Machine-learning estimates, not calculations

When P2₁2₁2 Pd₇Se₄(100) with a Fd3̄m LuRh₂(100) overlayer is calculated with ML-estimated r2SCAN+rVV10, the work of separation W_sep is 3.81 J m⁻².
When P4/mmm PdHg(101) with a Fm3̄m NdTe(100) overlayer is calculated with ML-estimated r2SCAN+rVV10, the work of separation W_sep is 1.48 J m⁻².
When Fm-3m Rh(100) on R3m GeTe(11-20) is calculated with ML-estimated r2SCAN+rVV10 (remark: this method failed a lab check: work of separation), the work of separation W_sep is 3.09 J m⁻².
When Fm3̄m CaTe(100) with a R3̄m AgInO₂(011̄2) overlayer is calculated with ML-estimated r2SCAN+rVV10, the work of separation W_sep is 0.9 J m⁻².
We ran ML-estimated r2SCAN+rVV10 on Fm3̄m Li₂Te(110) with a P2₁/m MoTe₂(001) overlayer (remark: this method failed a lab check: work of separation) and found that its work of separation W_sep is 0.29 J m⁻².
We ran ML-estimated r2SCAN+rVV10 on P2₁2₁2₁ As₂O₅(101) with a Fm3̄m Pt(111) overlayer (remark: this method failed a lab check: work of separation) and found that its work of separation W_sep is 1.17 J m⁻².
We ran ML-estimated r2SCAN+rVV10 on R3̄c ScBO₃(101̄1) with a P6/mmm LaZn₅(0001) overlayer (remark: this method failed a lab check: work of separation) and found that its work of separation W_sep is 0.89 J m⁻².
When P2₁/m HfS₃(001) with a C2/m TiO(001) overlayer is calculated with ML-estimated r2SCAN+rVV10 (remark: this method failed a lab check: work of separation), the work of separation W_sep is 1.98 J m⁻².
We ran ML-estimated r2SCAN+rVV10 on Fm-3m Ca(110) on F-43m BeSe(100) (remark: this method failed a lab check: work of separation) and found that its work of separation W_sep is 1.4 J m⁻².
We ran ML-estimated r2SCAN+rVV10 on P3̄m1 La₂O₂Se(011̄1) with an I4̄ Cu₂ZnSnSe₄(001) overlayer and found that its work of separation W_sep is 0.9 J m⁻².
We ran ML-estimated r2SCAN+rVV10 on P213 PdGa(100) on Pm-3m TiIr3(100) and found that its work of separation W_sep is 3.69 J m⁻².
We ran ML-estimated r2SCAN+rVV10 on I4₁/a CaMoO₄(101) with a Fm3̄m Ir(100) overlayer (remark: this method failed a lab check: work of separation) and found that its work of separation W_sep is 0.93 J m⁻².
When Pm-3m YbPd(110) on P42/mnm MgSb2O6(101) is calculated with ML-estimated r2SCAN+rVV10 (remark: this method failed a lab check: work of separation), the work of separation W_sep is 2.89 J m⁻².
When P6̄m2 ZrTe(101̄0) with a P6₃/mmc Ru(101̄0) overlayer is calculated with ML-estimated r2SCAN+rVV10, the work of separation W_sep is 2.28 J m⁻².
When CuZn(110) in contact with Sr-ended SrMoO₃(001) is calculated with ML-estimated r2SCAN+rVV10 (remark: this method has passed no lab check, and failed one on pairs that react), the work of separation W_sep is 1.17 J m⁻².
We ran ML-estimated r2SCAN+rVV10 on I4/mcm CoSn2(110) on Fm-3m Yb(110) and found that its work of separation W_sep is 2.47 J m⁻².